These calculated values have been blurred a little, so none is exact

beta-Ga2O3 [C2/m], complex of substitutional Li on the Ga site and one S atom in place of a host O atom at nearest-neighbour separation | approximate HSE06 | complex binding energy, Li_Ga(-2) + S_O(+2) → Li_Ga–S_O(0) 2.32 eV
4H-SiC, C_Si-P_Si pair | approximate HSE06 | binding energy (positive if they attract) (Fermi level at mid-gap) 0.35 eV
zinc-blende GaP, one O atom in place of a host P atom and O substituting for P side by side | approximate HSE06 | binding energy with the Fermi level at the valence band's top -0.08 eV
quartz (SiO2) [P3221], substitutional P on the Si site as a nearest neighbour of B occupying one Si site | approximate HSE06 (remark: the host may rearrange around B_Si–P_Si(-2)) | binding energy associated with B_Si(-1) + P_Si(-1) → B_Si–P_Si(-2) -0.33 eV
InGaZnO4 [P2/m], N on the O site paired with Sn at an In site, an ordered alloy | approximate HSE06 | binding energy (positive if they attract) (N_O(0) + Sn_In(+1) → N_O–Sn_In(+1)) -0.11 eV
wurtzite GaN [P63mc], V_N vacancy paired with interstitial H | approximate HSE06 (remark: the atom fills the vacancy) | binding energy (positive if they attract) (Fermi level at mid-gap) 0.76 eV
rhombohedral LaAlO3, complex of Ca replacing a La atom and Hf substituting for Al | approximate HSE06 | neutral complex dissociation energy 5.33 eV
Si-I, Ga_Si-Fe_i complex | approximate HSE06 | binding energy associated with Ga_Si(-1) + Fe_i(+1) + h⁺ → Ga_Si–Fe_i(+1) 0.94 eV
bixbyite In2O3, complex of a Mg atom occupying an In site and substitutional Mg on the In sublattice | approximate HSE06 | energy gain upon Mg_In(-1) + Mg_In(-1) → Mg_In–Mg_In(-2) -0.48 eV
alpha-quartz GeO2, nearest-neighbour configuration of the F-on-O substitution and a single Si atom replacing Ge | approximate HSE06 | binding energy (positive if they attract) (F_O(+1) + Si_Ge(0) → F_O–Si_Ge(+1)) 0.12 eV
wurtzite BeO, nearest-neighbour configuration of an extra H atom between lattice sites and a vacant Be site | approximate HSE06 | pair binding energy for a Fermi level at the conduction band's bottom -0.55 eV
monoclinic HfO2, La-on-Hf substitution directly beside N at a site normally held by O | approximate HSE06 (remark: La_Hf–N_O(+1) has rearranged away from the named sites; the host may rearrange around La_Hf–N_O(+1)) | stabilization energy of the pair in La_Hf(-1) + N_O(+2) → La_Hf–N_O(+1) 0.96 eV